## GaAs–GaAsSb (6.25% Sb) heterointerface, pseudomorphic on InAs(001)
ML-HSE06 with spin–orbit coupling results
remark: this method failed a lab check
conduction band offset ΔE_c (positive if lower in GaAs): -0.01 eV

## SrZn3Ga [I-4m2], (100) surface
ML-r²SCAN results
E_vac − E_F: 3.64 eV

## Ag2ZrTe3 [I-42m]
ML-HSE06+D3 results
E_form: -0.47 eV per atom

## rock salt-type VN (001) with a CuZn (110) overlayer
ML-r²SCAN+rVV10 results
remark: this method failed a lab check
interfacial work of separation: 1.51 J/m2

## TaIr/SiGe (110)
ML-r²SCAN results
interfacial energy: 0.70 J/m2

## Ti3Ga on amorphous HfO2
ML-r²SCAN results
remark: a learned potential made the glass; this method failed a lab check
effective metal work function: 3.60 eV

## Fe2Ru2O7 [Fd-3m], Fe/Ru site exchange, charge: 0
ML-r²SCAN results
ΔE for site exchange of a nearby atom pair: 0.98 eV

## InGaP2 [R3m], Mg_In, growth conditions giving the lowest defect formation energy
ML-r²SCAN with HSE06 band edges results
remark: further charges may be stable
formation energy (E_F = E_g/2): 0.36 eV

## WIr/AlN (10-10)
ML-r²SCAN results
interfacial energy: 2.96 J/m2

## TiRuPd [Cmcm]
ML-r²SCAN results
unscreened plasma frequency: 4.16 eV

## AgInSeS [Cc], v_Ag
ML-r²SCAN+rVV10 with HSE06 band edges results
remark: further charges may be stable
acceptor ionization energy (1-/0): 0.03 eV

## a-SiO2/a-HfO2 interface with Eu–Ba oxide interlayer (cation ratio 75:25)
ML-r²SCAN results
remark: a learned potential made the glass; this method failed a lab check; the HfO2 is largely crystalline
gate threshold voltage shift: -0.707 V

## Ag2Sm2SeS3 [C2], Se_S
ML-r²SCAN with HSE06 band edges results
remark: further charges may be stable; 4f levels left out
E(0/1+) - E_VBM: 0.01 eV

## OGe2 [Cmce], Ge/O site exchange, charge: 0
ML-r²SCAN results
ΔE for site exchange of a nearby atom pair: 2.53 eV

## cadmium germanium diphosphide [I-42d], O_P
ML-r²SCAN with HSE06 band edges results
remark: further charges may be stable
E(0/1+) - E_VBM: 0.73 eV

## Tm2GaAg3BiSb3 [Cccm]
ML-r²SCAN+rVV10 results
E_form: -0.46 eV per atom